Estimated by a model fitted to DFT

With estimated r2SCAN+rVV10, we obtain for a tetragonal PdHg (111)/cubic LaPd3 (110) junction a work of separation of 2.59 J/m².
Calculations on Fm-3m PaN(100) on Fd-3m Bi2Ir2O7(100) with estimated r2SCAN+rVV10 yield a work of separation of 4.37 J/m².